# Learned estimates of DFT results for possibly hypothetical materials (not first-principles results)

With ML-r²SCAN, we obtain for a (001) slab of orthorhombic Sc2Os3Ru (#38) a work function φ of 3.32 eV.
Calculations on In0.1875Ga0.8125As0.6875Sb0.3125/AlAs0.4375Sb0.5625 on InP(001) with ML-HSE06+SOC (remark: this method failed a lab check) yield a barrier height for holes going from In0.1875Ga0.8125As0.6875Sb0.3125 to AlAs0.4375Sb0.5625 of 0.30 eV.
Calculations on NaTa0.5Sb0.5O3/NaSbO3 on KTaO3(001) with an ML model of a dielectric-dependent hybrid+SOC (remark: this method failed a lab check) yield a barrier height for holes going from NaTa0.5Sb0.5O3 to NaSbO3 of 0.10 eV.
With ML-r2SCAN+rVV10, we obtain for amorphous Te38Bi30Si18S14 (remark: a learned potential made the glass) an elastic modulus (E) of 20.8 GPa.
Calculations on PbTiO3/BiGa0.25Sc0.75O3 on BaSn0.5Ti0.5O3(001) with an ML model of a dielectric-dependent hybrid+SOC (remark: this method failed a lab check) yield a barrier height for holes going from PbTiO3 to BiGa0.25Sc0.75O3 of 0.23 eV.
Calculations on Co(0001) on B-ended TiB2(0001) (aluminium diboride structure) with ML-r2SCAN+rVV10 (remark: this method failed a lab check) yield an ideal work of separation (W_sep) of 5.01 J/m².
With ML-r²SCAN, we obtain for orthorhombic RbHfAsS (#42) a me* of 0.45 m_e.
Calculations on a (0001) slab of rhombohedral Ca2RhGa (#160) with ML-r2SCAN+rVV10 yield a γ_surf of 0.42 J/m².
Calculations on Ir(001) on a LiCl(110) (rock salt structure) substrate with ML-r2SCAN+rVV10 with HSE06 band edges yield an electron Schottky barrier of 4.06 eV.
Calculations on trigonal RbTh2AsP2 (#164) with ML-r2SCAN+rVV10 yield a predicted energy band gap of 1.03 eV.
Calculations on the a-SiO2/a-HfO2 interface with Pb–Zr oxide interlayer (cation ratio 50:50) with ML-r²SCAN (remark: a learned potential made the glass; this method failed a lab check; the HfO2 is largely crystalline) yield a Vth change of -0.528 V.
Calculations on amorphous Fe71Si16Zn13 oxide with ML-r2SCAN+rVV10 (remark: a learned potential made the glass) yield an elastic modulus (E) of 90 GPa.
With ML-r²SCAN, we obtain for Hf2Pd on 3C-SiC(110) an interfacial energy σ of 1.33 J/m².
With ML-RPBE, we obtain for a (010) slab of orthorhombic NbVMo3 (#63) a CO adsorption energy (RPBE) of -1.87 eV.
Calculations on trigonal Mn2V3AgO6 (#156) with ML-r2SCAN+U yield a formation enthalpy of -2.02 eV/atom.
Calculations on NaClO3 (R3c) with ML-DD-RSH-CAM with spin-orbit coupling yield a predicted energy band gap of 10.13 eV.
Calculations on amorphous In62Sn24Al14 oxide with ML-r²SCAN (remark: a learned potential made the glass) yield a static dielectric constant of 15.0.
With ML-r²SCAN, we obtain for a (130) slab of orthorhombic LaZn4Si2 (#65) a work function φ of 3.96 eV.
Calculations on monoclinic Ba2InAg3Br2OF6 (#4) with ML-HSE yield an optical dielectric constant of 3.18.
Calculations on the PbHfO3/Ba0.5Pb0.5Zr0.75Ti0.25O3 heterojunction on a (001) PrScO3 substrate with an ML model of a dielectric-dependent hybrid+SOC (remark: this method failed a lab check) yield a barrier height for holes going from PbHfO3 to Ba0.5Pb0.5Zr0.75Ti0.25O3 of 0.27 eV.
With ML-r2SCAN+rVV10, we obtain for orthorhombic HoLu7CoSi7 (#62) a shear elastic modulus of 68 GPa.
With ML-r2SCAN+rVV10, we obtain for amorphous In0.51Ga0.39Zn0.1O1.45 (remark: a learned potential made the glass) an energy of formation ΔEf of -1.85 eV/atom.
Calculations on amorphous S62Si25Ge13 with ML-r2SCAN+D3 (remark: a learned potential made the glass) yield a per-atom formation energy of -0.49 eV/atom.
With ML-HSE, we obtain for orthorhombic Mg15Sc3Zn2Ga4 (#71) a predicted energy band gap of 0.00 eV.